Learned estimates of DFT results for materials that may not exist (not simulated directly)

When the Ti4P3–aluminum phosphide (001) interface is calculated with ML-r2SCAN with HSE06 band edges (remark: this method failed a lab check), the electron barrier is 0.59 eV.